# Surrogate-model predictions for materials that may not exist

When the InGaAs (87.5% In)/In$_{0.25}$Al$_{0.75}$As$_{0.125}$P$_{0.875}$ interface on a (001) GaAs substrate is calculated with ML-HSE06 + SOC (remark: this method failed a lab check), the conduction band step from In$_{0.875}$Ga$_{0.125}$As to In$_{0.25}$Al$_{0.75}$As$_{0.125}$P$_{0.875}$ is 0.59 eV.

When the InAlAs (93.75% In)/AlSb interface on a (001) GaSb substrate is calculated with ML-HSE06 + SOC (remark: this method failed a lab check), the conduction band step from In$_{0.9375}$Al$_{0.0625}$As to AlSb is 1.33 eV.

When the Zn$_{0.125}$Mg$_{0.875}$S$_{0.6875}$Se$_{0.3125}$/ZnMgSe (68.75% Zn) interface on a (001) GaAs substrate is calculated with ML-HSE06 + SOC (remark: this method failed a lab check), the conduction band step from Zn$_{0.125}$Mg$_{0.875}$S$_{0.6875}$Se$_{0.3125}$ to Zn$_{0.6875}$Mg$_{0.3125}$Se is -0.32 eV.

We ran ML-HSE06 + SOC on the ZnS/ZnSTe (6.25% Te) interface on a (001) GaAs substrate (remark: this method failed a lab check) and found that its conduction band step from ZnS to ZnS$_{0.9375}$Te$_{0.0625}$ is -0.03 eV.

We ran ML-HSE06 + SOC on the AlAs$_{0.0625}$P$_{0.0625}$Sb$_{0.875}$/InP interface on a (001) InP substrate (remark: this method failed a lab check) and found that its conduction band step from AlAs$_{0.0625}$P$_{0.0625}$Sb$_{0.875}$ to InP is -0.59 eV.

When Al0.625Ga0.375N/Mg0.0625Cd0.125Zn0.8125O on Al0.25Ga0.75N(0001) is calculated with ML-HSE06 + SOC (remark: this method failed a lab check), the conduction band step from Al$_{0.625}$Ga$_{0.375}$N to Mg$_{0.0625}$Cd$_{0.125}$Zn$_{0.8125}$O is -1.37 eV.

We ran ML-HSE06 + SOC on ZnS0.6875Te0.3125/Ge on InP(110) (remark: this method failed a lab check) and found that its conduction band step from ZnS$_{0.6875}$Te$_{0.3125}$ to Ge is -0.39 eV.

When the GaAsP (6.25% P)/InGaAs (50% In) interface on a (001) GaAs substrate is calculated with ML-HSE06 + SOC (remark: this method failed a lab check), the conduction band step from GaAs$_{0.9375}$P$_{0.0625}$ to In$_{0.5}$Ga$_{0.5}$As is -0.38 eV.

When Ge/In0.125Ga0.875As0.75P0.25 on Ge(001) is calculated with ML-HSE06 + SOC (remark: this method failed a lab check), the conduction band step from Ge to In$_{0.125}$Ga$_{0.875}$As$_{0.75}$P$_{0.25}$ is 0.00 eV.

We ran ML-HSE06 + SOC on the GaAsSb (12.5% Sb)/AlAsSb (25% Sb) interface on a (001) In$_{0.25}$Ga$_{0.75}$As substrate (remark: this method failed a lab check) and found that its conduction band step from GaAs$_{0.875}$Sb$_{0.125}$ to AlAs$_{0.75}$Sb$_{0.25}$ is 0.33 eV.

We ran ML-HSE06 + SOC on the AlAsP (37.5% P)/SiSn (9.375% Sn) interface on a (001) Si substrate (remark: this method failed a lab check) and found that its conduction band step from AlAs$_{0.625}$P$_{0.375}$ to Si$_{0.90625}$Sn$_{0.09375}$ is -0.09 eV.

When the MgZnO (25% Mg)/GaN interface on a (0001) GaN substrate is calculated with ML-HSE06 + SOC (remark: this method failed a lab check), the conduction band step from Mg$_{0.25}$Zn$_{0.75}$O to GaN is 0.01 eV.

We ran ML-HSE06 + SOC on the In$_{0.5}$Ga$_{0.5}$As$_{0.0625}$Sb$_{0.9375}$/In$_{0.3125}$Ga$_{0.6875}$As$_{0.5}$P$_{0.5}$ interface on a (001) GaSb substrate (remark: this method failed a lab check) and found that its conduction band step from In$_{0.5}$Ga$_{0.5}$As$_{0.0625}$Sb$_{0.9375}$ to In$_{0.3125}$Ga$_{0.6875}$As$_{0.5}$P$_{0.5}$ is -0.42 eV.

When Zn0.1875Cd0.8125Se/AlAs0.4375Sb0.5625 on In0.1875Al0.8125As0.5Sb0.5(001) is calculated with ML-HSE06 + SOC (remark: this method failed a lab check), the conduction band step from Zn$_{0.1875}$Cd$_{0.8125}$Se to AlAs$_{0.4375}$Sb$_{0.5625}$ is 0.98 eV.

We ran ML-HSE06 + SOC on the ZnSTe (37.5% Te)/InGaAs (37.5% In) interface on a (001) GaAs substrate (remark: this method failed a lab check) and found that its conduction band step from ZnS$_{0.625}$Te$_{0.375}$ to In$_{0.375}$Ga$_{0.625}$As is -0.64 eV.

We ran ML-HSE06 + SOC on the AlAsSb (62.5% Sb)/In$_{0.125}$Al$_{0.75}$Ga$_{0.125}$As$_{0.5625}$Sb$_{0.4375}$ interface on a (001) InP substrate (remark: this method failed a lab check) and found that its conduction band step from AlAs$_{0.375}$Sb$_{0.625}$ to In$_{0.125}$Al$_{0.75}$Ga$_{0.125}$As$_{0.5625}$Sb$_{0.4375}$ is 0.08 eV.

When the In$_{0.75}$Ga$_{0.25}$As$_{0.5625}$P$_{0.4375}$/GaAs interface on a (001) GaSb substrate is calculated with ML-HSE06 + SOC (remark: this method failed a lab check), the conduction band step from In$_{0.75}$Ga$_{0.25}$As$_{0.5625}$P$_{0.4375}$ to GaAs is -0.01 eV.

We ran ML-HSE06 + SOC on the InGaAs (87.5% In)/InAlAs (25% In) interface on a (001) InAs$_{0.4375}$P$_{0.5625}$ substrate (remark: this method failed a lab check) and found that its conduction band step from In$_{0.875}$Ga$_{0.125}$As to In$_{0.25}$Al$_{0.75}$As is 0.97 eV.

We ran ML-HSE06 + SOC on the InGaSb (31.25% In)/MgSTe (50% Te) interface on a (001) GaSb substrate (remark: this method failed a lab check) and found that its conduction band step from In$_{0.3125}$Ga$_{0.6875}$Sb to MgS$_{0.5}$Te$_{0.5}$ is 0.76 eV.

When the InAsSb (12.5% Sb)/In$_{0.6875}$Ga$_{0.3125}$As$_{0.375}$P$_{0.625}$ interface on a (110) GaAs$_{0.75}$Sb$_{0.25}$ substrate is calculated with ML-HSE06 + SOC (remark: this method failed a lab check), the conduction band step from InAs$_{0.875}$Sb$_{0.125}$ to In$_{0.6875}$Ga$_{0.3125}$As$_{0.375}$P$_{0.625}$ is 0.33 eV.

We ran ML-HSE06 + SOC on Si/In0.125Al0.875As on GaAs(001) (remark: this method failed a lab check) and found that its conduction band step from Si to In$_{0.125}$Al$_{0.875}$As is 0.68 eV.

We ran ML-HSE06 + SOC on the MgZnO (37.5% Mg)/AlGaN (62.5% Al) interface on a (0001) Al$_{0.1875}$Ga$_{0.8125}$N substrate (remark: this method failed a lab check) and found that its conduction band step from Mg$_{0.375}$Zn$_{0.625}$O to Al$_{0.625}$Ga$_{0.375}$N is 0.60 eV.

We ran ML-HSE06 + SOC on the InAlAs (56.25% In)/In$_{0.6875}$Al$_{0.3125}$As$_{0.375}$Sb$_{0.625}$ interface on a (001) GaSb substrate (remark: this method failed a lab check) and found that its conduction band step from In$_{0.5625}$Al$_{0.4375}$As to In$_{0.6875}$Al$_{0.3125}$As$_{0.375}$Sb$_{0.625}$ is 0.20 eV.

We ran ML-HSE06 + SOC on the AlGaP (62.5% Al)/AlGaP (18.75% Al) interface on a (001) GaAs substrate (remark: this method failed a lab check) and found that its conduction band step from Al$_{0.625}$Ga$_{0.375}$P to Al$_{0.1875}$Ga$_{0.8125}$P is 0.14 eV.

When the GaAs/Al$_{0.875}$Ga$_{0.125}$As$_{0.8125}$P$_{0.1875}$ interface on a (110) In$_{0.4375}$Al$_{0.5625}$As substrate is calculated with ML-HSE06 + SOC (remark: this method failed a lab check), the conduction band step from GaAs to Al$_{0.875}$Ga$_{0.125}$As$_{0.8125}$P$_{0.1875}$ is 0.55 eV.

We ran ML-HSE06 + SOC on the SiGe (81.25% Ge)/SiGe (18.75% Ge) interface on a (001) InSb substrate (remark: this method failed a lab check) and found that its conduction band step from Si$_{0.1875}$Ge$_{0.8125}$ to Si$_{0.8125}$Ge$_{0.1875}$ is -0.14 eV.

When Zn0.6875Cd0.3125Se/Zn0.25Mg0.75S0.375Se0.625 on InP(001) is calculated with ML-HSE06 + SOC (remark: this method failed a lab check), the conduction band step from Zn$_{0.6875}$Cd$_{0.3125}$Se to Zn$_{0.25}$Mg$_{0.75}$S$_{0.375}$Se$_{0.625}$ is 0.67 eV.

We ran ML-HSE06 + SOC on In0.5Al0.5As0.25P0.75/GaAs0.625P0.375 on Si0.25Ge0.75(001) (remark: this method failed a lab check) and found that its conduction band step from In$_{0.5}$Al$_{0.5}$As$_{0.25}$P$_{0.75}$ to GaAs$_{0.625}$P$_{0.375}$ is 0.05 eV.

We ran ML-HSE06 + SOC on the SiGe (50% Ge)/In$_{0.8125}$Al$_{0.1875}$As$_{0.125}$P$_{0.875}$ interface on a (001) InAs$_{0.6875}$P$_{0.3125}$ substrate (remark: this method failed a lab check) and found that its conduction band step from Si$_{0.5}$Ge$_{0.5}$ to In$_{0.8125}$Al$_{0.1875}$As$_{0.125}$P$_{0.875}$ is 0.50 eV.

When the CdZnO (12.5% Cd)/InAlN (31.25% In) interface on a (0001) AlN substrate is calculated with ML-HSE06 + SOC (remark: this method failed a lab check), the conduction band step from Cd$_{0.125}$Zn$_{0.875}$O to In$_{0.3125}$Al$_{0.6875}$N is 0.44 eV.

When the InGaAs (87.5% In)/AlAs interface on a (001) In$_{0.75}$Al$_{0.25}$As substrate is calculated with ML-HSE06 + SOC (remark: this method failed a lab check), the conduction band step from In$_{0.875}$Ga$_{0.125}$As to AlAs is 0.80 eV.

We ran ML-HSE06 + SOC on Hg0.1875Mg0.8125S/Al0.625Ga0.375As0.25Sb0.75 on InAs(001) (remark: this method failed a lab check) and found that its conduction band step from Hg$_{0.1875}$Mg$_{0.8125}$S to Al$_{0.625}$Ga$_{0.375}$As$_{0.25}$Sb$_{0.75}$ is 0.67 eV.